# Machine-learning estimates for real and hypothetical materials (not first-principles results)

When BiGaCrCa$_{2}$SbO$_{9}$ (space group P$\bar{3}$m1, No. 164) is calculated with ML-r2SCAN meta-GGA, the electron effective mass is 0.8 electron masses. When a-SiN$_{0.923}$ (2.604 g/cc) is calculated with ML-r2SCAN+rVV10 (remark: a learned potential made the glass), the formation energy is -0.8 eV/atom.